Neural-network predictions for materials that may not exist (not calculations).

Q: What does ML-r2SCAN meta-GGA give for the (101) surface of CaMgSi (space group Pnma) (from the bulk band edges)?
A: The ionization potential (IP) is 2.85 eV.

Task: estimate the ML-r2SCAN meta-GGA result for the KMgP (11$\bar{2}$4) surface (space group #194).
Answer: ionization potential (IP) 3.23 eV

Q: What does ML-r²SCAN+rVV10 give for a-B-Ga-O-N (cation ratio B:Ga = 51:49, N/(N+O) = 0.39) (remark: a learned potential made the glass)?
A: The Young's modulus is 98 GPa.

Q: What does ML-r²SCAN+rVV10 with HSE06 band edges give for Rh (111)/PbO (001) (litharge type)?
A: The E$_c$ − E$_F$ at the interface is 0.80 eV.

Q: What does an ML model of the study of a defect (r²SCAN, against HSE06's band edges, with one trapped carrier's self-interaction removed) give for Tb$_{\mathrm{Sr}}$ in cubic perovskite strontium metasilicate (remark: further charges may be stable)?
A: The ΔH$_f$ of the defect at E$_F$ = E$_{VBM}$ + E$_g$/2 in its most favorable growth limit is -1.06 eV.

Q: What does ML-r2SCAN meta-GGA give for the Ba$_4$O$_{12}$Ta$_3$V (10$\bar{1}$4) surface (space group #148)?
A: The surface energy per unit area is 1.09 J m⁻².

Q: What does ML-r2SCAN meta-GGA give for V13Mg3 (space group Amm2)?
A: The heat of formation is 0.10 eV/atom.

Q: What does ML-r²SCAN+rVV10 give for the Ni (110)/1L PtSe$_2$ contact?
A: The unrelaxed W$_{sep}$ is 1.88 J m⁻².